- cubic Au₃NbSe₄ (space group P4̄3m): ML-QSGW predicted Eg 2.03 eV
- orthorhombic In₂₄NbAs₇F₅₆ (space group Fmm2): ML-HSE06 predicted Eg 1.77 eV
- OsHCl6 (space group C2/c): ML-HSE06 predicted Eg 2.08 eV
- monoclinic Y₂CuHfO₆ (space group C2/m): ML-HSE06 predicted Eg 3.43 eV
- RbSb5S8 (space group Cm): ML-HSE06 predicted Eg 1.90 eV
- triclinic C₄H₂F₂N₂Se (space group P1̄): ML-HSE06 predicted Eg 2.91 eV
- triclinic C₁₉H₁₅CoBrO₃ (space group P1̄): ML-HSE06 predicted Eg 3.04 eV
- Na₂MgSi₅O₁₂ pyroxene: ML-DD-RSH-CAM with spin-orbit coupling predicted Eg 9.71 eV
- orthorhombic AgCrZrS₄ (space group Imma): ML-HSE06 predicted Eg 1.38 eV
- C8H4B2S6 (space group P21/c): ML-HSE06 predicted Eg 3.09 eV
- tetragonal AlTiTaN₄ (space group P4₁22): ML-HSE06 predicted Eg 1.20 eV
- monoclinic CsGa₆Sb₇ (space group P2₁): ML-HSE06 predicted Eg 0.77 eV
- monoclinic ScAlSiO₅ (space group P2₁): ML-HSE06 predicted Eg 6.28 eV
- orthorhombic Sn₃O₂Br₂ (space group Cmcm): ML-GW (G0W0 from r2SCAN) predicted Eg 2.82 eV
- monoclinic CsKCoCl₄ (space group P2₁/m): ML-HSE06 predicted Eg 4.74 eV
- monoclinic AgZn₂InSe₄ (space group Pc): ML-HSE06 predicted Eg 1.61 eV